Estimated by a model fitted to DFT

{"formula": "α-quartz SiO2", "case": "interstitial Cu next to interstitial Na", "xc": "ML-estimated HSE06", "remark": "shallow levels aren't counted", "+2/0 level relative to the VBM [eV]": 4.46}
{"formula": "polar orthorhombic HfO2", "sg": "Pca21", "case": "nearest-neighbor pair of W on the Hf site and a W atom occupying a Hf site", "xc": "ML-predicted HSE06", "remark": "shallow levels aren't counted", "position of the -1/-2 level above the VBM [eV]": 4.82}
{"formula": "silicon", "case": "complex of the Cl-on-Si substitution and one In atom in place of a host Si atom at nearest-neighbour separation", "xc": "ML-predicted HSE06", "remark": "shallow levels aren't counted", "ε(+1/0) referenced to the valence band edge [eV]": 0.9}